Approximate values: calculated results with some random noise added.

At the approximate HSE level, the metastable (-2/-3) thermodynamic transition level below the conduction band edge for interstitial H next to interstitial O in hexagonal La2O3 (P-3m1) (remark: the host may rearrange around H_i–O_i(-3); H_i–O_i(-3) may not be converged) is about 3.6 eV.
Within approximate HSE, the (+2/0) thermodynamic transition level above the valence band edge for a N-site vacancy adjacent to an interstitial H atom in orthorhombic disilicon dinitride oxide (Cmc2_1) (remark: v_N–H_i(0) can rearrange into a lower defect; v_N–H_i can rearrange into a lower defect) comes to about 1.45 eV.
Applied to H as an interstitial at the interface of InAs on GaSb(001) (1.33×10¹⁴ per cm²), approximate HSE gives the interface segregation energy with respect to a bulk-like site in GaSb as -0.11 eV.
For the valence band offset Ev(film) − Ev(substrate) of a film of c-BN (110) on rock-salt CdO (100), approximate r²SCAN+rVV10 with HSE06 band edges yields -0.34 eV.
Property: 3D migration energy barrier Em; system: interstitial C (C_{i}) diffusion in bixbyite scandium oxide (net charge +4); approximate HSE value: 1.88 eV.
For Mo migration by the vacancy mechanism in Ni (Fm-3m, fcc, on Ni's site, paired with a vacancy of Ni), the Eb (solute–vacancy, positive = attractive) expected from approximate r²SCAN is 0.00 eV.
For the junction between In0.3125Ga0.6875As0.25P0.75 and GaAsP (50% P) grown on GaAs(001), approximate HSE06+SOC gives the conduction band offset Ec(second layer) − Ec(first layer) as 0.1 eV.
Checked the approximate r²SCAN (Ansatz, unrelaxed) energy of segregation from the bulk for Ga_Si at the a-Ni0.50Si0.50/Si contact (plane 2, site 3, 4 Si neighbours, sample 4) and got -0.21 eV.
Modelling PtTeSe on HfS2 (remark: this method failed a lab check: barrier for holes) with approximate r²SCAN+rVV10 with HSE06 band edges, one finds that the valence band offset Ev(bottom layer) − Ev(top layer) is -1.2 eV.
